Estimates, from a fitted model

# ML-estimated formation enthalpy [eV/atom]; ML-estimated total thermal conductivity [W m⁻¹ K⁻¹]
AgGeON, -0.56 3.38
Hg6MgS4O16, -1.29 1.19
BaCa2Cl6, -2.81 1.22
Fd-3m ScY2, -0.09 11.6
P6_3mc Be0.03Zn0.97O, -1.84 22.6
SeSnO3, -1.29 3.10
Ta5Ge3, -0.40 9.7
Ba2O, -1.90 5.4
Ta2Ba2O7, -3.31 1.75
FeYS3, -1.47 1.93
P63/mmc SeCo2, -0.17 5.00
CeSi4, -0.41 16.7
Sb15Au4, -0.01 3.64
BiCu3, 0.06 39.6
FeI3, -0.30 1.11
Zn2FeSn, -0.04 15.3